Surrogate-model predictions

R-3m PdCoO2(01-12) on F-43m NbFeSb(110) / ML-predicted r²SCAN+rVV10 (remark: this method failed a lab check: work of separation) / work of separation: 2.88 J/m²
PdHg(101) [P4/mmm]/KCl(100) [Fm-3m] / ML-predicted r²SCAN+rVV10 (remark: this method failed a lab check: work of separation) / work of separation: 0.36 J/m²
Ho(0001) [P63/mmc]/V2AlC(0001) [P63/mmc] / ML-predicted r²SCAN+rVV10 / work of separation: 3.57 J/m²
YIr2(110) [Fd-3m]/Pt(100) [Fm-3m] / ML-predicted r²SCAN+rVV10 / work of separation: 4.47 J/m²